Machine-learning estimates, not calculations

Task: estimate the ML-predicted HSE06 result for Y on the Ge sublattice next to an interstitial Be atom in quartz-type GeO2 (remark: shallow levels aren't counted).
Answer: transition level above valence band (+1/-1) 5.22 eV

Task: estimate the surrogate HSE06 result for B on Si's site next to I on N's site in orthorhombic Si2N2O.
Answer: stabilization energy of the pair in B_Si(-1) + I_N(+2) → B_Si–I_N(+1) 3.01 eV

Task: estimate the surrogate HSE06 result for Mg on Al's site next to Mn on Al's site in cubic AlAs (remark: shallow levels aren't counted).
Answer: location of ε(-1/-2) above the valence band edge 1.3 eV

Q: What does estimated HSE06 give for In on Al's site next to N on O's site in rhombohedral LaAlO3 (remark: shallow levels aren't counted)?
A: The +4/+3 level relative to the VBM is 0.52 eV.